A fitted model's guesses (not calculations).

ML-r2SCAN+rVV10 predicts that a CuAu(101)/HfC(110) stack (remark: this method failed a lab check) has a work of separation W_sep of 3.28 J/m2.
ML-r2SCAN+rVV10 predicts that a Cu(111)/Sr-terminated SrZrO₃(101) stack (remark: this method failed a lab check) has a work of separation W_sep of 1.00 J/m2.
ML-r2SCAN+rVV10 gives an Ag(111)/AlN(112̄0) stack (remark: this method failed a lab check) a work of separation W_sep of 1.19 J/m2.
ML-r2SCAN+rVV10 predicts that Ir(111) on In2O3(0001) (corundum structure) (remark: this method failed a lab check) has a work of separation W_sep of 1.24 J/m2.
ML-r2SCAN+rVV10 predicts that a Sr(001)/Sr-terminated SrVO₃(001) stack (remark: this method failed a lab check) has a work of separation W_sep of 1.10 J/m2.
ML-r2SCAN+rVV10 predicts that a Tl(0001)/MoN-terminated MoN(112̄0) stack (remark: this method failed a lab check) has a work of separation W_sep of 1.62 J/m2.
ML-r2SCAN+rVV10 predicts that an Ag(111)/Al-terminated AlB₂(0001) stack (remark: this method failed a lab check) has a work of separation W_sep of 2.17 J/m2.
ML-r2SCAN+rVV10 predicts that a Pt(111)/NiGe(210) stack (remark: this method failed a lab check) has a work of separation W_sep of 3.22 J/m2.
ML-r2SCAN+rVV10 gives W(110) on RuO2(110) (rutile structure) (remark: this method failed a lab check) a work of separation W_sep of 3.93 J/m2.
ML-r2SCAN+rVV10 gives an Al(111)/Mo-terminated SrMoO₃(001) stack (remark: this method failed a lab check) a work of separation W_sep of 1.88 J/m2.
ML-r2SCAN+rVV10 gives Fe(110) on C(111) (diamond structure) (remark: this method failed a lab check) a work of separation W_sep of 2.51 J/m2.
ML-r2SCAN+rVV10 gives K(110) on ZrSiO4(101) (zircon structure) (remark: this method failed a lab check) a work of separation W_sep of 0.86 J/m2.
ML-r2SCAN+rVV10 predicts that a Na(110)/HfSiO₄(100) stack (remark: this method failed a lab check) has a work of separation W_sep of 0.67 J/m2.
ML-r2SCAN+rVV10 gives a W(110)/LaAlO₃(112̄0) stack (remark: this method failed a lab check) a work of separation W_sep of 1.88 J/m2.
ML-r2SCAN+rVV10 gives a NiAl(110)/KCl(110) stack (remark: this method failed a lab check) a work of separation W_sep of 0.33 J/m2.
ML-r2SCAN+rVV10 predicts that a Mo(110)/InTaO₄(010) stack (remark: this method failed a lab check) has a work of separation W_sep of 2.22 J/m2.